CaMg6Zr (space group P4/mmm) was studied in ML-DFT-r2SCAN, where its formation energy per atom equals 0.03 eV atom⁻¹.
Nb$_5$Bi$_2$Te$_2$ (space group Pmna, No. 53) was studied in ML-r²SCAN+rVV10, where its formation energy per atom equals -0.26 eV atom⁻¹.
Within ML-DFT-r2SCAN, HfPt5B (space group P4/mmm) is found to have a formation energy per atom of -0.81 eV atom⁻¹.
Within ML-DFT-r2SCAN, CoAu2Cu (space group R-3m) is found to have a formation energy per atom of 0.10 eV atom⁻¹.